Task: estimate the ML model of the study of adsorption in HSE06 (starting from r2SCAN's structures) result for the (20-21) facet of Zr4BeB7 in P6/mmm, No. 191.
Answer: adsorption energy of OH by HSE06 -1.98 eV

Task: estimate the ML-BEEF-vdW, on RPBE's structures result for the (011) surface of Ca3Mg3In8 in Immm.
Answer: adsorption energy of CO by BEEF-vdW -0.50 eV

Q: What does ML-RPBE give for the (100) surface of CsSn3Te4 in Pm-3m?
A: The adsorption energy of H by RPBE is 0.29 eV.

Task: estimate the ML-BEEF-vdW, on RPBE's structures result for the (0001) facet of Y2Al2Ga2Sn in P-3m1, No. 164.
Answer: adsorption energy of O by BEEF-vdW -1.06 eV